Estimates, from a fitted model

For each compound: ML-estimated optical dielectric constant; ML-estimated bulk modulus [GPa]
Al0.544Mg0.096In0.13Ga0.23N: 4.53 179
ScSbO₃: 4.20 59
Cs2ZnHg2Cl8: 2.88 15.6
Sr₂.₆La₁.₂Ba₀.₁IrO₇.₃₅: 5.1 119
GaNbS₄ (P2/c, no. 13): 7.9 35.6
Hf0.6Y0.4O1.9: 4.15 173
HfN₁.₂₆₃₅O₀.₀₆₆₅: 8.6 235
NbCl₀.₉₅F₄.₀₅: 2.58 12.3
Zn0.08Cd0.92O: 5.2 146
Si(Bi₃S₅)₄: 12.0 39.0
TbGdO₃: 4.19 146
Ge₀.₉Sn₀.₁S₂: 5.1 21.1
ordered Al₀.₁₂₅In₀.₈₇₅Sb: 14.4 48.2
CuMoS₄: 9.0 34.5
Cs₀.₈₅FTl₀.₁₅: 2.38 22.8
Rb2Mg3S4: 3.65 32.2
KDy(CrO₄)₂: 3.70 53
Sr₂Ba₂Fe₁₂O₂₂: 4.55 116
Na₈ZrS₆: 3.80 32.1
Al₀.₉₄In₀.₀₆P: 7.5 87
C₃MnNb₂O₉: 4.00 67
CdNd₂S₄: 5.8 70
MgP₂Sn: 7.9 63
BaZr0.53Ti0.47O3: 4.88 152